Estimates, from a fitted model

Columns: ML-estimated optical refractive index; ML-estimated melting point [K]; ML-estimated band gap [electron volts]; ML-estimated formation enthalpy [eV/atom]
Na3FeC6N6: 1.6, 610, 4.24, -0.13
CaBr2O6: 1.7, 730, 5.44, -0.78
KInSi3O8: 1.6, 1700, 5.63, -2.8
RbPF6: 1.3, 460, 10.19, -3.0
P63/m V3Pb5IO12: 2.3, 1200, 2.67, -1.9
I4/mmm CaSbO2I: 2.1, 1200, 3.27, -2.0
P2/c Sc0.2Gd0.8NbO4: 2.1, 2000, 4.71, -3.4
Pr2ZnIrO6: 1.3, 1800, 0.75, -2.5